Machine-learning estimates (not calculations).

| crystal | symmetry | theory | electronic contribution to the dielectric constant |
|---|---|---|---|
| Sr(O2)2 | P-1, #2 | ML-PBE0 | 2.55 |
| EuMnF7 | P2_1, #4 | ML-DFT-HSE06 | 2.51 |